| formula | space group | system | functional | remark | defect formation enthalpy with the Fermi energy at midgap [eV] |
|---|---|---|---|---|---|
| indium(III) borate (InBO3) | Pnma | boron monovacancy, optimal growth conditions for forming the defect | ML-r²SCAN with HSE06 band edges | further charges may be stable | 4.93 |